ML-r²SCAN+rVV10 predicts that triclinic PbZn(OH)4·H2O (space group P-1) has an estimated band gap of 3.74 eV.
ML-r²SCAN+rVV10 predicts that amorphous Si57Zr25B18 oxide (remark: a learned potential made the glass) has a density of 2.89 g/cm³.
ML-r²SCAN+rVV10 with HSE06 band edges gives TiNiSn(100) contacted by PrMg(110) (remark: this method failed a lab check; 4f levels left out) an electron barrier of 0.04 eV.
ML-r2SCAN meta-GGA gives Cu5Au6Ge (space group Pbcn) a plasma frequency of 6.11 eV.